Estimated by a model fitted to DFT

ML-predicted r²SCAN+rVV10 gives P4$_2$/mnm MoO$_2$(001)/R$\bar{3}$m Pt$_2$Te$_3$(0001) a W$_{sep}$ of 0.79 J m⁻².
ML-predicted r²SCAN+rVV10 predicts that Pm$\bar{3}$m TmMg(100)/Fm$\bar{3}$m Pd(111) has a W$_{sep}$ of 4.51 J m⁻².
ML-predicted r²SCAN+rVV10 predicts that Cmcm Hf$_3$AlN(001)/Fm$\bar{3}$m ScSb(100) has a W$_{sep}$ of 2.04 J m⁻².
ML-predicted r²SCAN+rVV10 predicts that Pm$\bar{3}$m MgPd(111)/F$\bar{4}$3m AlSb(111)A (remark: this method failed a lab check: work of separation) has a W$_{sep}$ of 2.48 J m⁻².
ML-predicted r²SCAN+rVV10 predicts that P6$_3$/mmc Ru(0001)/Fd$\bar{3}$m MgCu$_2$(100) has a W$_{sep}$ of 3.49 J m⁻².
ML-predicted r²SCAN+rVV10 predicts that Fd-3m MgRh2O4(100) on Fm-3m SnF3(100) has a W$_{sep}$ of 1.51 J m⁻².
ML-predicted r²SCAN+rVV10 predicts that P2$_1$/c TaON(100)/Fm$\bar{3}$m LiI(111) has a W$_{sep}$ of 0.54 J m⁻².
ML-predicted r²SCAN+rVV10 gives F$\bar{4}$3m GaN(110)/Pnma YScO$_3$(100) a W$_{sep}$ of 2.02 J m⁻².
ML-predicted r²SCAN+rVV10 predicts that Pm$\bar{3}$m NbRh$_3$(110)/Pnnm CrB$_4$(100) has a W$_{sep}$ of 5.4 J m⁻².
ML-predicted r²SCAN+rVV10 predicts that Hf(0001) on Si3N4(0001) (β-silicon nitride structure) (remark: this method failed its lab check) has a W$_{sep}$ of 3.56 J m⁻².
ML-predicted r²SCAN+rVV10 predicts that Pm$\bar{3}$m PrMg(100)/C2/m Zn$_2$V$_2$O$_7$(110) (remark: this method failed a lab check: work of separation) has a W$_{sep}$ of 3.3 J m⁻².
ML-predicted r²SCAN+rVV10 predicts that R$\bar{3}$m KLaO$_2$(10$\bar{1}$4)/Fm$\bar{3}$m LaN(100) has a W$_{sep}$ of 1.44 J m⁻².
ML-predicted r²SCAN+rVV10 gives Pa$\bar{3}$ PdAs$_2$(111)/Im$\bar{3}$m Cs(111) a W$_{sep}$ of 1.26 J m⁻².
ML-predicted r²SCAN+rVV10 gives I4/mcm Ba$_3$SiO$_5$(001)/P4$_2$/nmc ZrO$_2$(001) a W$_{sep}$ of 1.31 J m⁻².
ML-predicted r²SCAN+rVV10 predicts that Im$\bar{3}$m W(111)/F$\bar{4}$3m GaP(110) (remark: this method failed a lab check: work of separation) has a W$_{sep}$ of 2.96 J m⁻².
ML-predicted r²SCAN+rVV10 gives Pm$\bar{3}$m SrTiO$_3$(110)/Pm$\bar{3}$m RbCaF$_3$(110) a W$_{sep}$ of 1.15 J m⁻².
ML-predicted r²SCAN+rVV10 predicts that Cmcm CaAg(001)/R$\bar{3}$m Ca$_2$AsI(0001) (remark: this method failed a lab check: work of separation) has a W$_{sep}$ of 0.36 J m⁻².
ML-predicted r²SCAN+rVV10 gives Pm$\bar{3}$m RuAl(110)/Fd$\bar{3}$m MgIn$_2$S$_4$(100) (remark: this method failed a lab check: work of separation) a W$_{sep}$ of 1.73 J m⁻².
ML-predicted r²SCAN+rVV10 gives Fm-3m Th(100) on Fd-3m C(100) (remark: this method failed a lab check: work of separation) a W$_{sep}$ of 4.6 J m⁻².
ML-predicted r²SCAN+rVV10 predicts that P$\bar{3}$m1 Ta$_2$C(0001)/Pm$\bar{3}$m YB$_6$(110) has a W$_{sep}$ of 4.29 J m⁻².
ML-predicted r²SCAN+rVV10 gives P6$_3$/mmc Ta$_3$AlC$_2$(0001)/Cmcm BaPd(111) a W$_{sep}$ of 2.43 J m⁻².
ML-predicted r²SCAN+rVV10 gives C2/c CaGa$_4$O$_7$(110)/Pnnm RuP$_2$(010) a W$_{sep}$ of 1.79 J m⁻².
ML-predicted r²SCAN+rVV10 gives Pnma CaTiO$_3$(001)/Pnma SrTa$_2$O$_6$(100) a W$_{sep}$ of 2.26 J m⁻².
ML-predicted r²SCAN+rVV10 gives P6$_3$/mmc MoSe$_2$(0001)/C2/m NiPS$_3$(001) a W$_{sep}$ of 0.34 J m⁻².